According to ML-r²SCAN, a-Sn0.59W0.34Al0.07Ox (remark: a learned potential made the glass) has a static dielectric constant of 13.
At the ML-r²SCAN level, amorphous Al83Hf17 oxide (remark: a learned potential made the glass) shows a static dielectric constant of 10.